These calculated values have been blurred a little, so none is exact

approximate HSE06 hybrid DFT run on 4H-SiC, phosphorus-on-carbon substitution next to a vanadium-on-silicon substitution (remark: at or just beyond a band edge in HSE06) finished: transition level below conduction band (0/-1) = 0.42 eV
approximate HSE06 run on zinc-blende InP (space group F-43m), complex of one Sn atom in place of a host In atom and Be on the In sublattice at nearest-neighbour separation finished: neutral complex dissociation energy = 1.54 eV
approximate HSE06 run on diamond cubic Si, complex of P replacing a Si atom and S replacing a Si atom finished: energy gain upon P_Si(+1) + S_Si(0) → P_Si–S_Si(+1) = 0.95 eV
approximate HSE06 run on beta-Ga2O3 (space group C2/m), C_O-Hf_Ga complex finished: neutral complex dissociation energy = 0.01 eV
approximate HSE06 run on bixbyite In2O3, Sn on In's site next to Zr on In's site finished: binding energy with pair and constituents neutral = -0.07 eV
approximate HSE06 run on θ-Al2O3, nearest-neighbor pair of an Al vacancy and substitutional Hf on the Al sublattice finished: stabilization energy of the pair in Hf_Al(+1) + v_Al(-1) → Hf_Al–v_Al(0) = 0.17 eV
approximate HSE06 run on rutile GeO2, single O vacancy with the As_Ge substitutional defect as its nearest neighbour finished: transition level above valence band (+3/+1) = 1.94 eV
approximate r2SCAN run on ZnO (space group P63mc), Pd migration by the interstitial mechanism, wurtzite, charge +1, unpaired electrons: 1 finished: hopping barrier for long-range diffusion (within the (0 0 1) plane) = 0.56 eV
approximate HSE06 run on monoclinic ZrO2 (space group P21/c), C on the O sublattice with Cl on the O sublattice as its nearest neighbour (remark: a level of C_O–Cl_O may be missing) finished: binding energy associated with C_O(+2) + Cl_O(+1) → C_O–Cl_O(+3) = 0.33 eV
approximate r2SCAN run on zinc-blende ZnSe, Si_int in charge state 0 finished: rate-limiting migration barrier (in all three dimensions) = 0.31 eV
approximate HSE06 run on cubic Y2O3, substitutional N on the O sublattice next to an Y vacancy finished: 0/-3 thermodynamic level below the CBM = 1.91 eV
approximate r2SCAN run on fluorite-type CoSi2, W_Co bound to a nearest-neighbour Co vacancy finished: diffusion barrier (in all three dimensions) = 2.84 eV
approximate HSE06 run on wurtzite GaN (space group P63mc), 1NN complex of one C atom in place of a host N atom with substitutional Al on the Ga site finished: position of the +3/0 level above the VBM = 0.3 eV
approximate HSE06 run on 2H-WSe2 (space group P63/mmc), substitutional P on the Se site next to a single Ta atom replacing W finished: transition level above valence band (-1/-2) = 1.4 eV
approximate r2SCAN run on ZrN (space group Fm-3m), vacancy-mediated O diffusion, rock-salt, on N's site, paired with a vacancy of N finished: energy barrier for diffusion (excluding formation) (in all three dimensions) = 3.82 eV
approximate r2SCAN run on SnO2 (space group P42/mnm), Ru migration by the interstitial mechanism, rutile, charge +3, unpaired electrons: 1 (remark: r2SCAN's barrier changed by -0.32 eV from the smaller supercell to the larger, so it may not be converged in the cell's size; If the spin changes on the way, to 3 unpaired electrons, the barrier in r2SCAN could be as low as 1.95 eV; If the spin changes on the way, to 3 unpaired electrons, the barrier in HSE06 could be as low as 2.03 eV) finished: kinetic barrier to long-range diffusion (along [1 -1 0]) = 2.08 eV
approximate HSE06 run on baddeleyite-type HfO2, W_Hf substitutional defect and Y on the Hf sublattice side by side (remark: the host may rearrange around Y_Hf(+1)) finished: binding energy with the Fermi level at the host's own trapped hole's level = 0.15 eV
approximate HSE06 run on diamond (C), vacancy on the C sublattice as a nearest neighbour of an empty C lattice site finished: ε(-1/-2) referenced to the valence band edge = 2.96 eV
approximate HSE06 run on bixbyite Sc2O3, nearest-neighbour configuration of Zr on the Sc sublattice and Al substituting for Sc finished: binding energy for all-neutral constituents = 0.13 eV
approximate r2SCAN run on bcc Mo, interstitially diffusing B finished: migration barrier (in all three dimensions) = 1.25 eV
approximate HSE06 run on wurtzite AlN (space group P63mc), nearest-neighbour pair of an empty Al lattice site and the Be-on-Al substitution (remark: Be_Al–v_Al can rearrange into a lower defect; v_Al can rearrange into a lower defect) finished: energy released by the reaction Be_Al(0) + v_Al(0) → Be_Al–v_Al(0) = 0.59 eV
approximate HSE06 run on anatase TiO2 (space group I41/amd), single Y atom replacing Ti immediately neighbouring one N atom in place of a host O atom finished: thermodynamic +1/-2 level above the valence band = 1.87 eV
approximate HSE06 run on h-BN, nearest-neighbor pair of substitutional O on the N sublattice and N in place of one B atom (remark: the host may rearrange around N_B(-1)) finished: binding energy (positive if they attract) (N_B(-1) + O_N(0) → N_B–O_N(-1)) = 4.77 eV
approximate HSE06 run on α-quartz SiO2, As_Si-S_O pair finished: +1/0 transition level relative to the CBM (downward) = 3.11 eV
approximate HSE06 run on zinc-blende SiGe, P on the Ge sublattice next to an interstitial H atom, an ordered alloy finished: complex binding energy with E_F at mid-gap = 0.94 eV
approximate HSE06 run on zinc-blende GaAs, silicon on the gallium site paired with the gallium vacancy finished: 0/-1 thermodynamic level (from VBM) = 0.42 eV
approximate HSE06 run on Hf0.5Zr0.5O2 in hafnia's polar orthorhombic form, with Hf and Zr in alternate (001) planes, N at an O site paired with W on the Hf site (remark: a level of N_O–W_Hf may be missing) finished: charge-conserving binding energy for N_O(+1) + W_Hf(+2) → N_O–W_Hf(+3) = 0.91 eV
approximate HSE06 run on zinc-blende CdTe, first-neighbour pair formed by the H interstitial and the Te vacancy finished: transition level above valence band (+3/+1) = 0.26 eV
approximate HSE06 run on GaP (space group F-43m), Zn interstitial carrying total charge 0, zinc-blende finished: migration barrier (in all three dimensions) = 1.33 eV
approximate HSE06 run on InGaZnO4 (space group P2/m), Mg occupying one Zn site next to the Zn-on-Ga substitution, an ordered alloy finished: binding energy of the pair in charge state 0 = 0.2 eV
approximate r2SCAN run on orthorhombic YF3, +2 state of interstitial S atoms finished: migration enthalpy (along [0 1 0]) = 0.6 eV
approximate HSE06 run on CaF2 (space group Fm-3m), single H interstitial next to a single F interstitial finished: transition level above valence band (0/-2) = 7.13 eV